Estimates, from a fitted model

Table. ML-estimated rigidity modulus [GPa].
Ba0.42Ni4SbSn11, 39.1
Ti3Al1.1C1.76Te0.04, 121
SrNi2Al(PO4)3, 60
La2Mn3Cu9N7, 54
NaSmTi2O6, 91
Al1.1Fe1.8Si1.8Ni1.2, 92
Ca2Fe0.69Ta0.31O4, 65
YbFeSn, 35.3
Dy0.02Tb0.98, 22.6
In0.6Ba0.4VO2.9, 68
Sr2Zn2SiC4O14, 37.7
Gd1.84La0.16O3, 58
FeCoPt, 73
LiEuO2, 52
Sc6N5, 123
Fe2Ge6La5, 38.6
IrSbLi, 40.0
Y0.8Ho0.2, 24.5
CaCoF4, 35.9
La2PdCu0.92Ni0.08O6Pb0.1, 49.1
YFe2Co8Dy2, 49.1
LiCdF3, 29.7
Sr3Dy2Te3S3, 24.6
Ba0.42Ni4Sb6.19Sn5.81, 46.1